Within ML-r2SCAN+rVV10 with HSE06 band edges, the cubic BAs (110)/orthorhombic ScAlN2 (100) [wurtzite (11-20)] heterointerface is found to have a valence offset (film less substrate) of 2.23 eV.
Within ML-r2SCAN with HSE06 band edges, the point defect P_C in Sc4C3 (I-43d) (remark: further charges may be stable) is found to have a transition level above valence band (+1/0) of 0.98 eV.
Within ML-r2SCAN+rVV10, cubic RbMnF3 (100) covered by cubic Ge (111) (remark: this method failed a lab check) is found to have a work of separation of 0.69 J/m².
Within ML-RPBE, the (10-10) face of Mn3Al9Si (P63/mmc) is found to have an adsorption energy of N by RPBE of -0.84 eV.
Ni3MgSi4 (Pm) was studied in ML-r²SCAN, where its bulk modulus equals 142 GPa.
The (101) face of Mn2PdPt (I4/mmm) was studied in ML-r²SCAN, where its work function equals 4.18 eV.
Au2VAl (Fm-3m) was studied in ML-r²SCAN, where its plasma frequency equals 4.38 eV.
Within ML-r²SCAN, La3YAg2C2 (I-4) is found to have an energy of formation of -0.20 eV per atom.